The following values are all machine-learning estimates of the named functional's results, rather than calculations or measurements. Some random noise has been added.

Property: work of separation (relaxed, with the impurity staying on whichever surface gives the lower energy); system: an overlayer of Sn(100) on Fe2P-type Pd2Si(11-21) with 1.4e15 atoms/cm² of Zr at the buried interface (remark: this method has passed no lab check, and failed one on pairs that react); ML-estimated r2SCAN+rVV10 value: 3.1 J/m².
Evaluating the separation energy per unit area (after relaxation, impurity kept on the side that minimizes the energy) for the Nb(110)/niobium monoxide-type NbO(110) interface after the addition of 8.0 atoms of Si per square nanometre (remark: not checked against measurements) with ML-estimated r2SCAN gives 3.3 J/m2.
The relaxed separation work (lower of the values for leaving the impurity on the film or on the substrate) for Cr(110) bonded to N-ended ε-TaN-type TaN(11-21) with 1.0e15 F atoms per square centimetre in between (remark: not checked against measurements), according to ML-estimated r2SCAN, is about 0.9 J/m2.
ML-estimated r2SCAN work of separation for Ir(001) on NaF(001) (rock salt structure) with 9.6 F atoms per square nanometre between them (remark: not checked against measurements): about 0.1 J/m2.
